Machine-learning estimates, not calculations

Within ML-estimated HSE06, the sulfur-magnesium pair (S_Si–Mg_Ge) in zinc blende Si₀.₅Ge₀.₅ (#216) (an ordered alloy) is found to have an Eb (> 0 is attractive) for (Mg_Ge-S_Si) (q = 0) formed from Mg_Ge (q = -2) + S_Si (q = +2) of 2.16 eV. Cu on Zn's site next to Sc on Zn's site in wurtzite ZnO (P63mc) was studied in ML-predicted HSE06, where its Eb (> 0 is attractive) for (Cu_Zn-Sc_Zn) (q = 0) formed from Cu_Zn (q = 0) + Sc_Zn (q = +1) + e⁻ equals 0.4 eV. Within surrogate HSE06, a defect pair of a vanadium interstitial defect and sulfur on the oxygen site in monoclinic HfO₂ (#14) is found to have an Eb (> 0 is attractive) for (S_O-vanadiumᵢ) (q = 0) formed from S_O (q = 0) + vanadiumᵢ (q = 0) of 0.5 eV. Within ML-predicted HSE06, the molybdenum-molybdenum pair (Mo_In–Mo_In) in bixbyite In₂O₃ is found to have an Eb (> 0 is attractive) for (Mo_In-Mo_In) (q = +5) formed from Mo_In (q = +2) + Mo_In (q = +3) of -1.89 eV. Re on Ga's site next to Sn on Ga's site in beta-Ga2O3 (C2/m) was studied in surrogate HSE06, where its Eb (> 0 is attractive) for (Re_Ga-Sn_Ga) (q = +2) formed from Re_Ga (q = +1) + Sn_Ga (q = +1) equals -0.36 eV. The phosphorus-gallium pair (P_C–Ga_C) in cubic diamond (C) was studied in ML-HSE06, where its Eb (> 0 is attractive) for n-type limit, EF = Ec equals -0.83 eV. Within estimated HSE06, a vacancy of Te next to interstitial F in ZnTe (F-43m) is found to have an Eb (> 0 is attractive) for neutral pair from neutral constituents of 1.48 eV. The phosphorus-boron pair (P_In–B_In) in zinc blende InP was studied in estimated HSE06, where its Eb (> 0 is attractive) for neutral pair from neutral constituents equals 0.22 eV. The tantalum-silicon pair (Ta_Mo–Si_Mo) in 2H-MoS₂ (#194) was studied in ML-predicted HSE06, where its Eb (> 0 is attractive) for (Si_Mo-Ta_Mo) (q = -2) formed from Si_Mo (q = -1) + Ta_Mo (q = -1) equals -0.38 eV. Within estimated HSE06, the nickel-silicon pair (Niᵢ–Si_Sn) in cassiterite (SnO₂) is found to have an Eb (> 0 is attractive) for neutral pair from neutral constituents of 0.7 eV. The chlorine-fluorine pair (Clᵢ–F_O) in rhombohedral LaAlO₃ was studied in ML-HSE06, where its Eb (> 0 is attractive) for (F_O-Clᵢ) (q = +1) formed from F_O (q = +1) + Clᵢ (q = 0) equals 0.29 eV. Within ML-predicted HSE06, La on Al's site next to S on O's site in α-Al2O3 (R-3c) is found to have an Eb (> 0 is attractive) for p-type limit, EF = Ev of 0.92 eV. The titanium-silicon pair (Ti_Sc–Si_O) in bixbyite Sc₂O₃ was studied in surrogate HSE06, where its Eb (> 0 is attractive) for (Si_O-Ti_Sc) (q = -3) formed from Si_O (q = -2) + Ti_Sc (q = -1) equals 0.29 eV. Within ML-estimated HSE06, a defect pair of a vanadium interstitial defect and carbon on the nitrogen site in wurtzite GaN (#186) is found to have an Eb (> 0 is attractive) for n-type limit, EF = Ec of 0.8 eV. The tungsten-scandium pair (W_Zr–Sc_Zr) in baddeleyite (ZrO₂) was studied in ML-predicted HSE06, where its Eb (> 0 is attractive) for (Sc_Zr-W_Zr) (q = +1) formed from Sc_Zr (q = -1) + W_Zr (q = +2) equals 0.55 eV. In on C's site next to a vacancy of Si in 4H-SiC (P63mc) was studied in ML-HSE06, where its Eb (> 0 is attractive) for (In_C-V_Si) (q = -1) formed from In_C (q = 0) + V_Si (q = -1) equals 4.64 eV.